# Values estimated by a neural network for possibly hypothetical materials

calcium ferrite-type SrSc2O4 / ML-HSE / estimated SOC-corrected band gap: 5.15 eV
ZnZr4N6 (Cmcm) / ML-HSE / estimated SOC-corrected band gap: 1.52 eV
Mg16Si8GeC (Fm-3m) / ML-r2SCANh / estimated SOC-corrected band gap: 0.80 eV
Hf3CrMn (C2/m) / ML-r²SCAN / estimated SOC-corrected band gap: 0.00 eV